Output of a DFT surrogate for real and hypothetical materials.

Rb2CeI6 (space group R-3, #148) | ML-r2SCAN+rVV10 | energy separation between the two lowest conduction bands: 0.1 eV
C$_{16}$H$_{13}$F$_{6}$Ta$_{5}$O (space group P1) | ML-r2SCAN+rVV10 | energy separation between the two lowest conduction bands: 0.2 eV